| crystal | space group | case | method | remark | result |
|---|---|---|---|---|---|
| CuGaGeS4 | I-4 | - | ML-DFT-r2SCAN | - | energy of formation -0.57 eV per atom |
| Co4SnZn5 | P4/mmm | - | ML-DFT-r2SCAN | - | bulk modulus 121 GPa |
| K4Tl2Si3Te3O18 | Pc | - | ML-DFT-HSE06 | - | predicted band gap 4.06 eV |
| HgZn4BeTe6 | Cm | (120) surface plane | ML-r²SCAN+rVV10 | - | surface energy 0.39 J/m² |
| amorphous Ta41Al32Hf27 oxide | - | - | ML-r²SCAN+rVV10 | a learned potential made the glass | formation energy -3.26 eV/atom |
| La2GeI2 | P-3m1 | (0001) surface | ML-DFT-r2SCAN | - | ionization potential 5.01 eV |
| BaB31N32 | P-43m | - | ML-DFT-HSE06 | - | predicted band gap 0.00 eV |
| BaxPb1−xTiO3 (x = 0.5)/NaSbO3 heterostructure, strained to KTaO3 (001) | - | - | an ML model of a dielectric-dependent hybrid + SOC | this method failed a lab check | hole barrier from the first layer into the second 1.48 eV |
| P63/mmc MoTe2(0001)/P-1 Nb2Se9(001) heterojunction | - | - | ML-r²SCAN+rVV10 with HSE06 band edges | - | valence offset (film less substrate) 0.45 eV |
| EuCl2 | Pnma | - | ML-DFT-HSE06 | - | electronic permittivity 3.32 |
| Tl3Y2PuS6 | C2/m | - | ML-DFT-HSE06 | - | predicted band gap 2.34 eV |
| R-3m PtCoO2(0001)/P-4m2 InGaSb2(100) [zincblende (110)] interface | - | - | ML-r²SCAN+rVV10 with HSE06 band edges | this method failed a lab check | electron barrier -0.05 eV |
| Ba3Pd4In2 | C2/m | - | ML-DFT-r2SCAN | - | energy of formation -0.64 eV per atom |
| a-Al65N30C5 (2.309 g/cm3) | - | - | ML-r²SCAN+rVV10 | a learned potential made the glass | formation energy -0.70 eV/atom |
| monolayer WSe2 on NiTe2 | - | - | ML-r²SCAN+rVV10 with HSE06 band edges | this method failed a lab check | electron barrier 1.06 eV |
| a-Se81Si19 | - | - | ML-DFT-r2SCAN | a learned potential made the glass | static dielectric constant 6.56 |